Q: What does ML-r2SCAN meta-GGA give for RbN10 in No. 204?
A: The energy separation to the next conduction band is 0.0 eV.

Q: What does ML-r2SCAN+rVV10 give for BiSbSeS3 in No. 12?
A: The energy separation to the next conduction band is 0.3 eV.

Task: estimate the ML-r2SCAN+rVV10 result for O5HF4V in P-1.
Answer: energy separation to the next conduction band 0.0 eV

Task: estimate the ML-r2SCAN meta-GGA result for C10H17NO3 in No. 4.
Answer: energy separation to the next conduction band 0.0 eV

Task: estimate the ML-r2SCAN+rVV10 result for YHf2O5Cl in No. 14.
Answer: energy separation to the next conduction band 0.1 eV

Task: estimate the ML-r2SCAN meta-GGA result for ordered Sr0.75Ba0.25O in No. 65.
Answer: energy separation to the next conduction band 0.1 eV

Task: estimate the ML-r2SCAN+rVV10 result for C10H17Ru3O5 in No. 2.
Answer: energy separation to the next conduction band 0.1 eV

Task: estimate the ML-r2SCAN meta-GGA result for Ba2Zn3F10 in C2/m.
Answer: energy separation to the next conduction band 1.8 eV